crystal  functional  remark  E_c(Hg0.6875Mg0.3125S0.25Se0.75) - E_c(Al0.0625Ga0.9375As0.5625Sb0.4375) [eV]
Al0.0625Ga0.9375As0.5625Sb0.4375/Hg0.6875Mg0.3125S0.25Se0.75 on InP(001)  ML-HSE06 with spin–orbit coupling  this method failed a lab check  -0.84